Estimates, from a fitted model

So the ML-estimated lattice constant a of tetragonal Ge2 Lu2 Sn1 (P4/mbm) is 7.4 ångströms.

The ML-estimated a-axis lattice constant of Nd4Si2S3O7 (I41/amd) is 1.45 nm.